Estimated by a model fitted to DFT

3C-SiC, diffusion of the Mg_Si-v_Si complex, -4 charge state by surrogate DFT-HSE06 → migration barrier 4.12 eV